Surrogate-model predictions

| formula | symmetry | system | method | remark | result |
|---|---|---|---|---|---|
| alpha-quartz SiO2 | P3221 | Mg substituting for Si with one Be atom in an interstitial position as its nearest neighbour | ML-HSE06 | shallow levels aren't counted | ε(+2/+1) − E_V 0.41 eV |
| β-Ga2O3 | - | C at a site normally held by O with substitutional C on the Ga site as its nearest neighbour | ML-HSE06 | - | fixed-charge binding energy (q = +1) 2.09 eV |
| SiC | F-43m | interstitial nickel diffusion, 3C, charge +2 | surrogate r2SCAN | - | energy barrier for diffusion (excluding formation) 2.84 eV |
| wurtzite GaN | P63mc | nearest-neighbour configuration of the N vacancy and a single Y atom replacing Ga | surrogate HSE06 | shallow levels aren't counted | ε(+1/0) measured down from the conduction band edge 0.5 eV |
| HfZrO4 | Pc | Be at a site normally held by Zr in the first coordination shell of Sr on the Hf sublattice, an ordered alloy | estimated HSE06 | - | binding energy (attraction positive) for Be_Zr(-2) + Sr_Hf(-2) → Be_Zr–Sr_Hf(-4) -0.05 eV |
| GeO2 | P42/mnm | Br atom at an interstitial site [+1], rutile | surrogate r2SCAN | - | energy barrier for diffusion (excluding formation) 0.74 eV |
| BN | F-43m | Br interstitial carrying total charge +1, zinc-blende | ML-predicted r2SCAN | - | rate-limiting migration barrier 2.75 eV |
| diamond | - | complex of Ge on the C site and the C vacancy | ML-estimated HSE06 | - | pair binding energy at total charge -2 8.46 eV |
| rutile SnO2 | - | Ni interstitial beside Ge on the Sn site | surrogate HSE06 | - | defect-pair binding energy for Ge_Sn(0) + Ni_i(+2) → Ge_Sn–Ni_i(+2) 0.37 eV |
| zinc-blende GaAs | F-43m | nearest-neighbor pair of a hydrogen interstitial and beryllium substituting for gallium | ML-estimated HSE06 | - | complex binding energy with E_F at the conduction band's bottom -0.12 eV |
| zinc-blende AlAs | - | iron on the aluminum site paired with substitutional silicon on the aluminum sublattice | ML-estimated HSE06 | - | binding energy (positive if they attract) (Fe_Al(-1) + Si_Al(+1) → Fe_Al–Si_Al(0)) 0.44 eV |
| monoclinic HfO2 | P21/c | Li on Hf's site next to interstitial Ni | ML-HSE06 | - | reaction energy gain for Li_Hf(-3) + Ni_i(0) → Li_Hf–Ni_i(-3) 1.22 eV |